| Crystal | Space group | Method | Vibrational free energy F_vib at T = 1000 K [meV atom⁻¹] |
|---|---|---|---|
| C1 Ge5 Mn3 Y8 | Pmmm | ML-DFT (r2SCAN) | -399 |
| Zn2Ta3RhO8 | C2/m | ML-r2SCAN+U | -237 |
| Sb1 Sc1 Y1 | F-43m | ML-DFT (r2SCAN) | -444 |
| Ca1 F6 Ru1 | P312 | ML-DFT (r2SCAN) | -293 |
| Al17 Fe12 Ga2 Li11 Mn2 | R3m | ML-DFT (r2SCAN) | -275 |
| Ca2 Cl6 Cu3 F1 S1 | I4mm | ML-DFT (r2SCAN) | -403 |
| F6 Nb3 S6 Si2 | Pmc2_1 | ML-DFT (r2SCAN) | -263 |
| Ag2CaSnSe4 | P-1 | ML-r2SCAN+rVV10 | -511 |
| Na8 Sb4 Zr1 | Fd-3m | ML-r2SCAN+rVV10 | -470 |
| O6 Pt1 Rb2 Se1 | P-3m1 | ML-DFT (r2SCAN) | -269 |
| lanthanum sesquitelluride (La2Te3) | Pnma | ML-DFT (r2SCAN) | -523 |
| In1 Re1 S1 | P2_1/c | ML-DFT (r2SCAN) | -394 |
| Ir2 K3 O2 | C2/c | ML-DFT (r2SCAN) | -398 |
| Mg5CdO6 | C2/m | ML-DFT (r2SCAN) | -189 |
| Mn1 O6 Pd1 Te1 | P-31c | ML-r2SCAN+U | -187 |
| Al1 La1 Se3 | C2/m | ML-r2SCAN+rVV10 | -426 |
| Bi6 O20 P4 Sr1 | P-1 | ML-DFT (r2SCAN) | -230 |
| Cr1 In1 O2 | R-3m | ML-DFT (r2SCAN) | -235 |
| B2 Ba2 Cr1 O6 | C2/m | ML-r2SCAN+U | -204 |
| Ag3 Ho1 Lu1 O16 P4 Rb3 | R3 | ML-DFT (r2SCAN) | -261 |
| Cu1 Mn1 O3 | P-3m1 | ML-r2SCAN+U | -182 |
| Mg1 Na6 Ni1 | P-31c | ML-DFT (r2SCAN) | -483 |
| Ga2 O5 Sr2 | Pbca | ML-r2SCAN+U | -258 |
| Co9 Pd1 Sc1 Te1 | P31m | ML-DFT (r2SCAN) | -374 |